Approximate values: calculated results with some random noise added.

Result for the NiB–Ge(110) interface (remark: this method failed its lab check), approximate r²SCAN with HSE06 band edges level, electron barrier: about 0.3 eV.
The approximate r²SCAN with HSE06 band edges result for the electron barrier of PtAl2 on 6H-SiC(000-1) (remark: this method failed its lab check) is 1.1 eV.
Modelling the ZrNi–diamond(110) interface (remark: this method failed its lab check) with approximate r²SCAN with HSE06 band edges, one finds that the electron barrier is 4.0 eV.
Here the electron barrier for Rh(001) on CaMoO4(001) (scheelite structure) is given by approximate r²SCAN+rVV10 with HSE06 band edges as 1.14 eV.
